Machine-learning estimates, not calculations

[ML-predicted r²SCAN+rVV10] Fd-3m Lu2Sn2O7(110) on Fd-3m Gd2Sn2O7(110): interfacial work of separation = 2.99 J m⁻²
[ML-predicted r²SCAN+rVV10] V (100) (Im-3m) on YAg (110) (Pm-3m): interfacial work of separation = 2.78 J m⁻²
[ML-predicted r²SCAN+rVV10] Fe4N (110) (Pm-3m) on MnBi (10-10) (P63/mmc): interfacial work of separation = 2.4 J m⁻²
[ML-predicted r²SCAN+rVV10] Hf (0001) (P63/mmc) on SnO (001) (P4/nmm) (remark: this method failed a lab check: work of separation): interfacial work of separation = 1.56 J m⁻²
[ML-predicted r²SCAN+rVV10] Cu2SnTe3 (101) (Imm2) on NbB (111) (Cmcm): interfacial work of separation = 2.32 J m⁻²
[ML-predicted r²SCAN+rVV10] WN (0001) (P-6m2) on SiO2 (001) (I-42d) (remark: this method failed a lab check: work of separation): interfacial work of separation = 2.33 J m⁻²
[ML-predicted r²SCAN+rVV10] C2/m Ni3Sn4(001) on I4/mmm MoSi2(001): interfacial work of separation = 2.29 J m⁻²
[ML-predicted r²SCAN+rVV10] SrBi2O4 (100) (C2/m) on Cu2ZnSiS4 (010) (Pmn21): interfacial work of separation = 0.35 J m⁻²
[ML-predicted r²SCAN+rVV10] Fm-3m ThN(100) on P4mm PbTiO3(100) (remark: this method failed a lab check: work of separation): interfacial work of separation = 2.3 J m⁻²
[ML-predicted r²SCAN+rVV10] PtSe2 (0001) (P-3m1) on RuSi (110) (P213) (remark: this method failed a lab check: work of separation): interfacial work of separation = 0.97 J m⁻²
[ML-predicted r²SCAN+rVV10] Ca (001) bonded to Pd2Si (10−11) (remark: this method has passed no lab check, and failed one on pairs that react): interfacial work of separation = 2.61 J m⁻²
[ML-predicted r²SCAN+rVV10] C2/m NbSb2(10-1) on C2/m TaTe2(20-1): interfacial work of separation = 0.47 J m⁻²
[ML-predicted r²SCAN+rVV10] Cu (111) (Fm-3m) on ZnSiO3 (100) (C2/c) (remark: this method failed a lab check: work of separation): interfacial work of separation = 1.28 J m⁻²
[ML-predicted r²SCAN+rVV10] Nb3Pt (110) (Pm-3n) on CdZnTe2 (100) (P-4m2) [zincblende (110)] (remark: this method failed a lab check: work of separation): interfacial work of separation = 2.23 J m⁻²
[ML-predicted r²SCAN+rVV10] NbTe2 (10-1) (C2/m) on Ti (10-10) (P63/mmc): interfacial work of separation = 2.17 J m⁻²
[ML-predicted r²SCAN+rVV10] Al3Sc(111) on ZrO2-ended BaZrO3(001) (cubic perovskite structure) (remark: this method failed a lab check: a work of adhesion's change between two substrates): interfacial work of separation = 1.13 J m⁻²